Estimates, from a fitted model

ML-estimated average volume per atom [Å³/atom]
MnH4C6Cl2O2 = 13.48
IrAl4 = 15.85
Tl2V9Se11 = 19.45
Na2TeH6O10 = 10.68
Zr2AlH6TeCl3 = 17.78
Eu4H6Ru = 15.77
Ga3AsSe3 = 23.9
K3Nb2Se8Ag3 = 28.8
rhombohedral Eu5In9 (R-3m) = 28.6
K3NaAs2O6F2 = 16.10
Cd6AgO2 = 18.05
LuSn4Pt = 23.1
Lu2AgSn6 = 24.6
Ba2H3F = 18.73
MoN2O2F4 = 14.93
CuHNSO5 = 11.20
BaMo2O12V2 = 14.12
LaH3S2O9 = 11.65
KC6I2Br5O6 = 22.6
Cu2CrPb2O9 = 13.67
Cr2GeO4F2 = 10.86
AlLaI6 = 42.1
TmI2 (Fm-3m) = 35.8
Al2Y(CuO2)4 = 10.98
C7S9Cl4Zn2IO = 23.5
SmScGe = 23.7
Ba2B2H4RuO10 = 11.54
Y0.7La0.3 = 34.2
Au(AgF3)2 = 14.88
NaCo4O8 = 11.27
RbDy2Ag3O5 = 17.08
LiP2Bi3O10 (P1) = 13.20